Formula & Symmetry & System & Theory & Remark & Result \\
\hline
intermetallic YAu2In & No. 194 & - & ML-r²SCAN & - & plasma energy 4.9 eV \\
Sr16Cu7MnO28 & P1 & - & ML-r2SCAN+U & - & electron band mass 4 m_e \\
rubidium indium bismuth oxide Rb4InBi5O11 & No. 2 & (1-10) slab, from the bulk band edges & ML-r²SCAN & - & ionisation energy 4.2 eV \\
V6CrGa & Pm-3 & - & ML-r²SCAN & - & formation energy from the elements -0.1 eV per atom \\
AgCdSi3As5 & No. 33 & - & ML-r2SCAN+rVV10 & - & formation energy from the elements -0.1 eV per atom \\
SiZnSb2 & No. 122 & vacant zinc site, growth conditions giving the lowest defect formation energy & ML-r2SCAN+rVV10 with HSE06 band edges & further charges may be stable & formation energy ΔE_f with the Fermi level at the center of the bandgap 0.6 eV \\
Zn6C3O2 & No. 12 & (131) slab & ML-r²SCAN & - & workfunction 4.0 eV \\
tantalum gallium iron oxide Ta3GaFe2O12 & No. 30 & - & ML-r2SCAN+U & - & bulk modulus B_0 213 GPa \\
magnesium beryllium selenide MgBe7Se8 & No. 216 & beryllium vacancy migration, ion charge: 2, path: the easiest & ML-HSE06 on a learned potential's paths & - & migration barrier 1.3 eV \\
CuAu(101)/ScN(001) & - & - & ML-r2SCAN+rVV10 with HSE06 band edges & - & n-SBH 0.0 eV \\
Ca2Tb7Y2W7Br7O33 & P-1 & - & ML-HSE06 & - & ε_∞ 3.8 \\
Sc2TiGeAs2O12 & No. 2 & - & ML-HSE06 with spin-orbit coupling where it matters, over all directions & - & electron band mass 2.8 m_e \\
melt-quenched amorphous 46In2O3-26.3SiO2-16.1MgO-11.7HfO2 (mol%) & - & - & ML-r2SCAN+rVV10 & a learned potential made the glass & ρ 6.0 g/cm^3 \\
amorphous In0.6Y0.4O1.5/GaN stack & - & - & ML-r2SCAN with hybrid band edges & a learned potential made the glass; this method failed a lab check & ΔE_c (In0.6Y0.4O1.5 relative to GaN) -0.8 eV \\
SrTe(100) [Fm-3m] on top of Rb2Se(111) [Fm-3m] & - & - & ML-r2SCAN+rVV10 with HSE06 band edges & - & ΔE_v (SrTe relative to Rb2Se) 0.3 eV \\
mercury tungsten oxide HgWO4 & No. 15 & - & ML-r2SCAN+U & - & formation energy from the elements -1.7 eV per atom \\